Compound & Theory & Valence offset (film less substrate) [eV] \\
\hline
CuGaS2(101)/trigonal La2O3(0001) heterostructure & ML-r2SCAN+rVV10 with HSE06 band edges & 1.5 \\